These notes report only estimates from a machine-learned model of what the named methods would give, not calculations or measurements. Some random noise has been added.

For the interface segregation energy for an interface between ReSi and Si(111) containing an interstitial fluorine atom (remark: an idealized interface), the ML-predicted r2SCAN value is -2.0 eV.
For the binding energy (positive if they attract) (between neutral defects) for a tellurium–hydrogen defect pair ($\mathrm{Te_{S}}$–$\mathrm{H_{i}}$) in zinc-blende ZnS, the ML-predicted HSE06 value is 0.6 eV.
Q: What is the ML-predicted HSE06 stepwise interstitial binding energy for one nickel atom in an interstitial position bound to a monovacancy with two Sb substituted in its first shell in silicon-I (remark: all defects neutral)? A: 2.9 eV.
With exchange and correlation described by ML-predicted r2SCAN+rVV10, the relaxed work of separation for the Cu(001)/TiO2-terminated BaTiO3(001) junction incorporating a sheet density of 8.8e14 oxygen atoms per cm² (remark: this method failed a lab check: a work of adhesion's change between two substrates) is 1.0 J/m2.
For the Cu(111)-on-Pd2Si(10-11) interface carrying 1.2e15 atoms/cm² of carbon (remark: this method has passed no lab check, and failed one on pairs that react), ML-predicted r2SCAN+rVV10 gives the relaxed film-substrate work of separation as 1.40 J/m2.
This section concerns the arsenic-aluminum pair (As_O–Al_i) in tetragonal SrTiO3 (I4/mcm), whose binding energy (positive if they attract) (between neutral defects) in ML-predicted HSE06 is 3.7 eV.
The ML-predicted r2SCAN number for the work of separation (relaxed separated slabs minus the joined interface, per unit area, with the impurity on its preferred side) of Mo(110)/tetragonal zirconia-structured HfO2(101) with oxygen at 13.4 atoms per nm² between film and substrate (remark: not checked against measurements) is about 0.16 J/m2.
When the (Na_i–Br_C) defect complex in C (Fd-3m) is treated with ML-predicted HSE06, the binding energy (neutral defects, positive = bound) is about 0.77 eV.
Entry for the vacancy-centred ZnAs2V cluster in diamond-cubic Ge (Fd-3m): ML-predicted HSE06 total binding energy (neutral cluster relative to all its separate neutral parts, positive if bound) = 4.0 eV.
As for Nb2O5(111) covered first with an amount of hydrogen equivalent to 0.21 ML and then with W(110) (remark: not checked against measurements), the relaxed work of separation (impurity left on the energetically preferred surface) with ML-predicted r2SCAN comes out at 1.4 J/m2.
For the overall binding energy for the dopant-decorated vacancy GaBV in diamond-cubic Ge (Fd-3m, No. 227) (remark: all defects neutral), the ML-predicted HSE06 value is about 1.0 eV.
ML-predicted HSE06 predicts the binding energy of the added interstitial for a single iron interstitial trapped by a single Zn2V defect in diamond cubic silicon (Fd-3m) (remark: all defects neutral) to be 2.3 eV.
When a tellurium–nickel defect pair (Te<sub>O</sub>–Ni<sub>Cu</sub>) in cuprite (Cu<sub>2</sub>O) is treated with ML-predicted HSE06, the association energy (neutral defects, > 0 is attractive) is 0.0 eV.
Within the ML-predicted r2SCAN approximation, the bulk-to-interface segregation energy for an interstitial iron atom at the interface of YSi on SiGe(001) (remark: an idealized interface) takes the value -2.0 eV.
With ML-predicted HSE06, the pair binding energy (neutral pair from neutral constituents, positive means attraction) for the complex formed by lanthanum substituting for silicon and the ruthenium interstitial in zinc-blende SiGe (F$\bar{4}$3m, no. 216, an ordered alloy) is 2.02 eV.
